These calculated values have been blurred a little, so none is exact

formula  space group  system  theory  transition level ε(4-/2-) measured from the VBM [eV]
HfO2  Pca21  vacancy of O next to a vacancy of O  approximate hybrid DFT (HSE06)  5.71